Surrogate-model predictions

Compound & Space group & Case & Functional & Remark & Result \\
\hline
o-hafnium oxide & Pca21, No. 29 & Mo-vacancy pair (MoHf–VHf) & ML-DFT-HSE06 & - & binding energy Eb for Mo_{Hf}²⁺ + V_{Hf}⁰ -> (Mo_{Hf}–V_{Hf})²⁺ (energy released on pairing) 0.18 eV \\
w-aluminum nitride & - & Ti-Cl pair (Ti_{Al}–Cl_{i}) & ML-predicted DFT-HSE06 & shallow levels aren't counted & trap level Et − Ev (−/2−) 5.34 eV \\
4H-SiC & P63mc & As on C's site next to Pt on C's site & ML-estimated DFT-HSE06 & - & binding energy Eb for neutral defects (energy released on pairing) 1.3 eV \\
Al2O3 & C2/m & P migration by the interstitial mechanism, θ-phase, charge +3 & estimated DFT-HSE06 & - & migration barrier 1.34 eV \\
rutile tin dioxide & - & Mn-Nb pair (MnSn–NbSn) & estimated DFT-HSE06 & - & binding energy Eb for Mn_{Sn}⁻ + Nb_{Sn}⁺ -> (Mn_{Sn}–Nb_{Sn})⁰ (energy released on pairing) 0.83 eV \\
diamond cubic silicon & Fd-3m, No. 227 & O-S pair (OSi–SSi) & surrogate DFT-HSE06 & shallow levels aren't counted & trap level Et − Ev (2+/+) 0.44 eV \\
orthorhombic disilicon dinitride oxide & - & diffusion of interstitial Hf, net charge +4 & ML-predicted DFT-r2SCAN & - & migration barrier 1.55 eV \\
zinc-blende gallium arsenide & F-43m, No. 216 & Cu-Ni pair (Cu_{Ga}–Ni_{i}) & ML-DFT-HSE06 & - & binding energy Eb for Cu_{Ga}²⁻ + Ni_{i}⁰ -> (Cu_{Ga}–Ni_{i})²⁻ (energy released on pairing) 0.34 eV \\
IGZO (InGaZnO4) & P2/m, No. 10 & Na-F pair (Na_{In}–F_{i}), ordered alloy structure & surrogate DFT-HSE06 & shallow levels aren't counted & trap level Et − Ev (2−/3−) 2 eV \\
bixbyite indium oxide & Ia-3, No. 206 & La-Fe pair (La_{In}–Fe_{i}) & ML-estimated DFT-HSE06 & shallow levels aren't counted & trap level Et − Ev (3+/2+) 0.83 eV \\
wurtzite GaN & P63mc & Ca on Ga's site next to Ge on Ga's site & ML-DFT-HSE06 & shallow levels aren't counted & donor ionization energy (+/0) 3.02 eV \\
rhombohedral lanthanum aluminate & - & diffusion of interstitial Pd, doubly positive & estimated DFT-HSE06 & - & migration barrier 2.33 eV \\
2H-WSe2 & P63/mmc & vacancy of Se next to interstitial C & ML-predicted DFT-HSE06 & - & binding energy Eb for V_{Se}⁻ + C_{i}⁰ -> (V_{Se}–C_{i})⁻ (energy released on pairing) 2.38 eV \\
alpha-germanium & - & Zn-O pair (Zn_{Ge}–O_{i}) & ML-estimated DFT-HSE06 & - & binding energy Eb for Fermi level at the valence band maximum (energy released on pairing) 0.21 eV \\
ZB indium phosphide & - & Be-Cl pair (Be_{i}–Cl_{i}) & ML-estimated DFT-HSE06 & - & binding energy Eb for Be_{i}²⁺ + Cl_{i}⁺ -> (Be_{i}–Cl_{i})³⁺ (energy released on pairing) -0.25 eV \\
zinc-blende gallium phosphide & - & diffusion of Ga-site Re via Ga vacancies, triply negative & estimated DFT-r2SCAN & - & migration barrier 2.31 eV \\